ML-r2SCAN+rVV10 gives a film of vanadium aluminum carbide (0001) on Mn2Au(001), fit 2 a V_CPD of 0.77 eV.